{"compound": "rhombohedral thallium lanthanum sulfide (TlLaS2)", "space_group": "R-3m, #166", "method": "ML-optB86b-vdW", "volume per atom [Å3/atom]": 29.0}
{"compound": "film of ZrTe3(001) on TiW(100) [bcc (100)], coincidence cell 3", "method": "ML-r²SCAN+rVV10", "contact potential difference Φ(ZrTe3) − Φ(TiW) [eV]": 1.16}
{"compound": "monoclinic BiMg2GaP2O10", "space_group": "P21/m, #11", "method": "ML-r²SCAN+U shifted to the HSE06 gap", "n at 589 nm": 1.81}
{"compound": "orthorhombic intermetallic La4NiAu3", "space_group": "Pmm2, #25", "method": "ML-DFT-r2SCAN", "interband imaginary permittivity ε″ at 3 eV": 8.0}
{"compound": "hexagonal intermetallic Mg10Mn9Al5Os6", "space_group": "P6/mmm, #191", "method": "ML-DFT-r2SCAN", "elastic anisotropy index Aᵁ": 0.184}
{"compound": "Sc12Ti32In16Ir9", "space_group": "P4/mmm", "method": "ML-DFT-r2SCAN", "Debye temperature (ΘD) [K]": 350}
{"compound": "rhombohedral Sc6Zn8NiRu5Rh", "space_group": "R3, #146", "method": "ML-DFT-r2SCAN", "stiffness matrix element C12 [GPa]": 112}
{"compound": "trigonal intermetallic RbSc2CeBi2", "space_group": "P-3m1, #164", "method": "ML-r²SCAN+rVV10", "formation energy E_f calculated with spin–orbit coupling (SOC) [eV atom⁻¹]": -0.65}
{"compound": "MgV4O8", "space_group": "Pm", "method": "ML-r²SCAN+U and HSE06", "absolute hydrostatic piezoelectric constant dh [pC/N]": 3.61}
{"compound": "Ba8SrGa2Pt3S9", "space_group": "Cmcm", "method": "ML-r²SCAN shifted to the HSE06 gap", "η_max of an ideal 0.5 μm thick solar cell (direct transitions only) [%]": 22.9}
{"compound": "orthorhombic YAuGeS3", "space_group": "Cmcm, #63", "method": "ML-r²SCAN shifted to the HSE06 gap", "refractive index n (λ → ∞)": 3.07}
{"compound": "rhombohedral calcium tantalum nickel sulfide (CaTa7Ni2S15)", "space_group": "R3m, #160", "method": "ML-DFT-r2SCAN", "shear wave velocity [km/s]": 2.42}
{"compound": "cubic intermetallic CaZnBi", "space_group": "F-43m, #216", "method": "ML-r²SCAN+rVV10", "phonon free energy at 50 K [meV atom⁻¹]": 18.6}
{"compound": "tetragonal lanthanum tin telluride (La4SnTe3)", "space_group": "I4/mmm, #139", "method": "ML-r²SCAN+rVV10", "stiffness matrix element C11 [GPa]": 144}
{"compound": "tetragonal intermetallic CaZn11", "space_group": "I41/amd, #141", "method": "ML-DFT-r2SCAN", "interband imaginary permittivity ε″ at 1.5 eV": 55.2}
{"compound": "trigonal magnesium scandium zirconium telluride (MgSc2ZrTe6)", "space_group": "P-31m, #162", "method": "ML-r²SCAN+rVV10", "modulus of elasticity [GPa]": 60}
{"compound": "orthorhombic BaCo7Si4TeP6", "space_group": "Imma, #74", "method": "ML-DFT-r2SCAN", "TMF [K]": 88}
{"compound": "orthorhombic Pt2Si (diplatinum silicide)", "space_group": "Pmmn, #59", "method": "ML-DFT-r2SCAN", "B/G": 3.87}
{"compound": "tetragonal Ba8O5S2", "space_group": "I4/mmm, #139", "method": "ML-SCAN", "volume per atom [Å3/atom]": 25.7}
{"compound": "LaAu4In2", "space_group": "I4/mmm", "method": "ML-DFT-r2SCAN", "formation energy E_f calculated with spin–orbit coupling (SOC) [eV atom⁻¹]": -0.56}
{"compound": "orthorhombic bismuth nickel palladium sulfide (BiNiPdS3)", "space_group": "P212121, #19", "system": "point defect Ni_Pd", "method": "ML-DFT-HSE06", "remark": "further charges may be stable", "(+1/0) CTL below the CBM [eV]": 0.75}
{"compound": "KInF4", "space_group": "Cmmm", "method": "ML-DFT-r2SCAN", "mass per unit volume [g/cc]": 3.61}
{"compound": "orthorhombic hafnium cobalt silicide (HfCoSi)", "space_group": "Pnma, #62", "method": "ML-DFT-r2SCAN", "Poisson coefficient": 0.243}
{"compound": "hexagonal hafnium tin sulfide (Hf6SnS2)", "space_group": "P-6m2, #187", "method": "ML-DFT-r2SCAN", "lowest plasmon excitation energy [eV]": 18.8}